{"compound": "β-Ga₁.₅Al₀.₅O₃/β-Al₀.₅In₀.₂₅Ga₁.₂₅O₃ heterostructure, strained to β-Al₀.₂₅Ga₁.₇₅O₃ (010)", "method": "an ML model of a dielectric-dependent hybrid + spin-orbit coupling", "remark": "this method failed a lab check", "electron barrier from the first layer into the second [eV]": -0.28}
{"compound": "AgTaO3/YInO3 on YInO3(001)", "method": "an ML model of a dielectric-dependent hybrid + spin-orbit coupling", "remark": "this method failed a lab check", "electron barrier from the first layer into the second [eV]": 1.09}
{"compound": "SrHfO₃/LaScO₃ heterostructure, strained to BiScO₃ (001)", "method": "an ML model of a dielectric-dependent hybrid + spin-orbit coupling", "remark": "this method failed a lab check", "electron barrier from the first layer into the second [eV]": 0.30}
{"compound": "Ca0.5Pb0.5TiO3/K0.5Ag0.5TaO3 on SrTiO3(001)", "method": "an ML model of a dielectric-dependent hybrid + spin-orbit coupling", "remark": "this method failed a lab check", "electron barrier from the first layer into the second [eV]": 0.09}